Surrogate-model predictions

Calculations on LaNi2(111)/germanium(111) with ML-predicted r2SCAN+rVV10 (remark: this method failed a lab check: work of separation) yield a work of interfacial separation of 2.15 J/m^2.
Calculations on cobalt aluminide (110)/Sr3As4(110) with ML-predicted r2SCAN+rVV10 (remark: this method failed a lab check: work of separation) yield a work of interfacial separation of 1.46 J/m^2.
Calculations on Pnma NdBO3(101) on P42/mcm AgTaF6(001) with ML-predicted r2SCAN+rVV10 yield a work of interfacial separation of 1.02 J/m^2.
Calculations on molybdenum disilicide (001)/hafnium diselenide (0001) with ML-predicted r2SCAN+rVV10 (remark: this method failed a lab check: work of separation) yield a work of interfacial separation of 0.62 J/m^2.
Calculations on antimony(0001)/hexagonal boron nitride (0001) with ML-predicted r2SCAN+rVV10 (remark: this method failed a lab check: work of separation) yield a work of interfacial separation of 0.28 J/m^2.
Calculations on hexagonal boron nitride (0001)/Na4OI2(001) with ML-predicted r2SCAN+rVV10 yield a work of interfacial separation of 0.2 J/m^2.
Calculations on P-3m1 Zr5Te6(10-10) on Im-3m Nb(110) with ML-predicted r2SCAN+rVV10 yield a work of interfacial separation of 2.57 J/m^2.
With ML-predicted r2SCAN+rVV10, we obtain for V6Si5(010)/CaMgC2O6(10-14) (remark: this method failed a lab check: work of separation) a work of interfacial separation of 1.13 J/m^2.
With ML-predicted r2SCAN+rVV10, we obtain for P63/mmc Co(10-10) on Cmcm Ta3N5(001) (remark: this method failed a lab check: work of separation) a work of interfacial separation of 2.44 J/m^2.
Calculations on Pnnm RuAs2(001) on P63/mmc MoS2(0001) with ML-predicted r2SCAN+rVV10 yield a work of interfacial separation of 0.85 J/m^2.
With ML-predicted r2SCAN+rVV10, we obtain for RbLuSe2(10-14)/silver metasilicate (001) a work of interfacial separation of 1.15 J/m^2.
With ML-predicted r2SCAN+rVV10, we obtain for platinum(110)/tellurium dioxide (110) (remark: this method failed a lab check: work of separation) a work of interfacial separation of 1.3 J/m^2.
Calculations on body-centered cubic tungsten(110)/NbGa3(101) with ML-predicted r2SCAN+rVV10 yield a work of interfacial separation of 4.06 J/m^2.
With ML-predicted r2SCAN+rVV10, we obtain for Cmcm Hf3AlN(010) on P4/mmm CuAu(001) a work of interfacial separation of 4.45 J/m^2.
Calculations on V3B2(100)/Cu3Au(100) with ML-predicted r2SCAN+rVV10 yield a work of interfacial separation of 4.53 J/m^2.
Calculations on Ba(110) on TaC(001) (rock salt structure) with ML-predicted r2SCAN+rVV10 (remark: this method has passed no lab check, and failed one on pairs that react) yield a work of separation (WoS) of 1.35 J/m^2.
With ML-predicted r2SCAN+rVV10, we obtain for LaGa2(10-12)/hafnium diboride (10-11) a work of interfacial separation of 2.33 J/m^2.
Calculations on Pd5B2(100)/niobium pentoxide (100) with ML-predicted r2SCAN+rVV10 (remark: this method failed a lab check: work of separation) yield a work of interfacial separation of 1.86 J/m^2.
With ML-predicted r2SCAN+rVV10, we obtain for I41/a SrMoO4(001) on R-3m CaCN2(01-12) a work of interfacial separation of 0.71 J/m^2.
Calculations on PrHg(100)/YRh2(100) with ML-predicted r2SCAN+rVV10 yield a work of interfacial separation of 3.61 J/m^2.
Calculations on Cr3C(001)/Pt2Ge(10-10) with ML-predicted r2SCAN+rVV10 yield a work of interfacial separation of 4.69 J/m^2.
Calculations on actinium(110)/calcium titanate (010) with ML-predicted r2SCAN+rVV10 (remark: this method failed a lab check: work of separation) yield a work of interfacial separation of 1.91 J/m^2.
With ML-predicted r2SCAN+rVV10, we obtain for Cr5B3(001)/molybdenum disilicide (110) a work of interfacial separation of 5.3 J/m^2.
With ML-predicted r2SCAN+rVV10, we obtain for TaIr3(100)/InGaSb2(001) [zincblende (100)] (remark: this method failed a lab check: work of separation) a work of interfacial separation of 3.34 J/m^2.